Estimated by a model fitted to DFT

When a sodium interstitial defect complexed with a copper interstitial defect in diamond cubic silicon is calculated with ML-estimated DFT-HSE06, the pairing energy (energy cost of separating the pair) for (Cu(i)–Na(i))[+] from Cu(i)[0] + Na(i)[+] is 0.18 eV.
We ran ML-DFT-HSE06 on a tin atom occupying a silicon lattice site complexed with a chlorine atom occupying a carbon lattice site in 4H-silicon carbide and found that its pairing energy (energy cost of separating the pair) for (Cl(C)–Sn(Si))[+] from Cl(C)[+] + Sn(Si)[0] is 0.42 eV.
When interstitial Be next to interstitial N in wurtzite GaN (space group P63mc) is calculated with ML-estimated DFT-HSE06, the pairing energy (energy cost of separating the pair) for neutral pair from neutral constituents is 3.25 eV.
We ran surrogate DFT-HSE06 on Al on W's site next to Sr on W's site in 2H-WSe2 (space group P63/mmc) and found that its pairing energy (energy cost of separating the pair) for (Al(W)–Sr(W))[−] from Al(W)[−] + Sr(W)[0] is 1.33 eV.
We ran surrogate DFT-HSE06 on a vacant zirconium site complexed with a beryllium atom occupying a zirconium lattice site in baddeleyite (zirconia) and found that its pairing energy (energy cost of separating the pair) for EF = Ev + Eg/2 is -0.62 eV.
When As on Hf's site next to Mg on Hf's site in HfO2 (space group Pca21) is calculated with ML-predicted DFT-HSE06, the pairing energy (energy cost of separating the pair) for neutral pair from neutral constituents is 3.08 eV.
We ran surrogate DFT-HSE06 on a nickel interstitial defect complexed with a nitrogen atom occupying an oxygen lattice site in α-alumina and found that its pairing energy (energy cost of separating the pair) for (N(O)–Ni(i))[0] from N(O)[−] + Ni(i)[+] is 1.2 eV.
When P on Ge's site next to interstitial Li in zinc-blende SiGe (space group F-43m) (an ordered alloy) is calculated with estimated DFT-HSE06, the pairing energy (energy cost of separating the pair) for (P(Ge)–Li(i))[0] from P(Ge)[+] + Li(i)[+] + 2 e⁻ is 0.18 eV.
When a nickel interstitial defect complexed with carbon at a substitutional site in diamond-cubic germanium is calculated with ML-DFT-HSE06, the pairing energy (energy cost of separating the pair) for n-type limit, EF = Ec is 0.21 eV.
When Sn on Al's site next to Zr on Al's site in wurtzite AlN (space group P63mc) is calculated with ML-DFT-HSE06, the pairing energy (energy cost of separating the pair) for neutral pair from neutral constituents is 1.44 eV.
We ran ML-estimated DFT-HSE06 on B on In's site next to K on In's site in zinc-blende InP (space group F-43m) and found that its pairing energy (energy cost of separating the pair) for (B(In)–K(In))[0] from B(In)[0] + K(In)[0] is 0.71 eV.
When a tantalum atom occupying a hafnium lattice site complexed with an indium atom occupying a zirconium lattice site in ordered Hf0.5Zr0.5O2 (space group Pc) (an ordered alloy) is calculated with ML-estimated DFT-HSE06, the pairing energy (energy cost of separating the pair) for (In(Zr)–Ta(Hf))[5−] from In(Zr)[−] + Ta(Hf)[4−] is -0.32 eV.